These calculated values have been blurred a little, so none is exact.

We report the approximate DFT (r2SCAN) migration barrier along [0 1 0] for migration of the B interstitial in orthorhombic yttrium(III) fluoride (Pnma, charge state +3) as about 2.10 eV.
For Ar migration by the interstitial mechanism in SiC (F-43m, 3C, charge 0), approximate hybrid DFT (HSE06) gives the energy barrier for three-dimensional migration as about 1.44 eV.
As for migration of the In interstitial in diamond-cubic germanium (Fd-3m, charge state +1), the energy barrier for three-dimensional migration with approximate hybrid DFT (HSE06) comes out at about 1.38 eV.
Applied to migration of the Ta interstitial in zircon-type hafnium(IV) silicate (I4_1/amd, charge state +2, unpaired electrons: 1), approximate DFT (r2SCAN) gives the migration barrier along [0 0 1] as about 0.43 eV.
System: C migration by the interstitial mechanism in NiSi (Pnma, orthorhombic); functional: approximate DFT (r2SCAN); migration barrier along [1 0 0]: about 1.59 eV.
The approximate DFT (r2SCAN) result for the migration barrier along [0 0 1] of migration of the Ti interstitial in rutile tin(IV) oxide (P4_2/mnm, charge state +3, unpaired electrons: 1) (remark: At the lowest form or the saddle a carrier is only weakly bound, and spreads over much of the supercell) is about 0.71 eV.
Approximate DFT (r2SCAN) puts the barrier to migration along the (0 0 1) plane for migration of the K interstitial in wurtzite aluminium nitride (P6_3mc, charge state +1) (remark: r2SCAN's barrier changed by +0.34 eV from the smaller supercell to the larger, so it may not be converged in the cell's size) at 1.23 eV.
